Properties predicted by machine learning for possibly hypothetical materials:

Q: What does ML-r2SCAN give for BaCaNi3Ge2 in Pmma?
A: The density of states at the Fermi energy including spin-orbit interaction is 0.581 per eV per atom.

Q: What does ML-r2SCAN give for Sc2MgZn5 in Amm2?
A: The DOS at the Fermi level is 0.457 per eV per atom.

Q: What does ML-r2SCAN give for ScV<sub>6</sub>Ga<sub>6</sub> in Immm, orthorhombic?
A: The Weiss constant θ is -337 K.

Q: What does ML-r2SCAN give for Sr2Ta3SbO12 in P63/m (at 300 K)?
A: The c-axis lattice thermal conductivity is 1.94 W m⁻¹ K⁻¹.